Estimates, from a fitted model

# ML-estimated bandgap [eV]; ML-estimated microhardness [GPa]; ML-estimated static dielectric constant; ML-estimated average atomic volume [Å^3]
Ag$_{3}$WO$_{4}$ 2.21 2.24 11.2 14.65
Si$_{0.75}$Ge$_{0.25}$P$_{2}$ 1.59 8.2 14.5 17.45
Br$_{0.9}$CsI$_{2.1}$Pb 1.96 0.436 18.5 43.7
NaSr7Ti4B5O23 3.37 8.2 22.7 12.24
Sr$_{2}$Ca$_{2}$As$_{2}$S 1.66 2.82 22.6 27.6
Li$_{2}$Al$_{2}$GeSe$_{6}$ 2.82 2.98 8.5 23.9
K$_{2}$Ge$_{2}$Ni$_{2}$O$_{7}$ 3.60 4.73 7.4 14.56
TiCo0.96Fe0.04Bi (space group F-43m) 0.76 5.1 35.3 18.03
Cs$_{3}$V$_{9}$(SeO$_{8}$)$_{4}$ 2.34 3.75 18.6 14.78
AsCdK 0.43 1.71 13.9 27.7
HoLuO$_{3}$ 5.91 8.3 19.0 13.66
Y3GaS1.38Te4.62 1.01 2.63 15.3 29.2
BaAgPS$_{4}$ 3.26 1.90 10.2 24.3
CaBaCdN$_{2}$ 1.57 4.44 24.2 19.33
Pb0.72Sr0.28S 1.54 1.27 60 26.4
Al2SiTe3 1.87 1.60 10.5 29.9
Zn$_{2}$Si$_{2}$AsP$_{3}$ 2.01 10.6 11.4 19.55
Pb$_{0.91}$Sn$_{0.09}$S 0.49 0.67 219 26.0
LiI0.8Cl0.2 6.09 0.328 14.2 25.4
CdSe$_{0.9}$S$_{0.1}$ 1.74 0.92 9.9 27.6
BiCuOS$_{0.6}$Se$_{0.4}$ 0.94 1.71 100 16.70
KNbS$_{2}$O$_{7}$ 3.73 3.03 12.2 14.93
K$_{2}$Zn$_{3}$Te$_{4}$ 2.52 1.01 10.7 31.1
BaMo$_{0.9}$S$_{0.1}$O$_{4}$ 4.24 2.83 9.5 16.35
GaAg$_{9}$Te$_{6}$ 0.53 0.86 17.3 24.9
Rb₂MnH₄ 3.44 1.48 6.9 19.25
In2B(VO4)3 2.93 6.0 8.7 13.40
RbCo(WO$_{4}$)$_{2}$ 2.52 5.6 8.9 15.87
SrLi$_{2}$SiS$_{4}$ 4.34 2.94 10.0 20.3
Zn4InFe2Ag3S10 1.60 2.43 10.6 20.8
Yb$_{2}$Cd$_{2}$S$_{5}$ 2.55 2.69 13.5 23.5
K$_{2}$Ca(SeO$_{3}$)$_{2}$ 5.19 1.93 7.8 16.47